Estimates, from a fitted model

# ML-estimated energy gap [eV]
K4CuSb2Cl12: 1.52
GaNa3Se3: 2.75
Mg4O17Ta4Tb2: 4.47
BiFeHMg: 0.47
EuKO4Si (P21, no. 4): 3.21
Al0.89Ga0.11As0.556Sb0.444: 1.57
Sn0.85Ge0.15PtSe4 (C2/m, no. 12): 1.01
CdClFeO2: 2.05